Estimates, from a fitted model

For each compound: ML-estimated bandgap [electronvolts]; ML-estimated Debye temperature [K]; ML-estimated atomic volume [Å³]; ML-estimated thermal conductivity [W/(m K)]
Y0.1Sr0.9O3S4 = 3.2, 254, 20.0, 1.65
CuMgSe2O6 = 3.1, 360, 13.03, 2.62
RuGe0.6Si3.4Sb4 = 0.69, 323, 22.4, 3.34
triclinic V2TeO7 (P-1) = 2.4, 358, 12.88, 1.93
Cu2Si0.1Ge0.9O4 = 2.5, 433, 11.04, 4.89
RbSbSO6 = 4.2, 343, 14.72, 2.75
ScAg(NbSe3)2 = 0.52, 225, 21.5, 1.11
EuNd2Te4 = 1.0, 177, 33.6, 0.96
monoclinic In0.84Ni0.16TaO4 (P2/c) = 4.3, 448, 11.85, 4.66
InBO2 = 2.4, 313, 14.42, 4.89
La3Ga2TeP3Se14 = 2.0, 202, 26.9, 0.79
CuAg3SnSe4 = 0.9, 162, 23.8, 0.286
H4Mn0.97N2V0.03 = 3.6, 403, 9.37, 4.35
Y4InSbS9 = 2.0, 292, 22.4, 0.84
Ba9Na2Cr5In3O22 = 2.4, 359, 15.12, 1.58
Mn0.2Mg0.8Se = 3.3, 289, 23.1, 2.85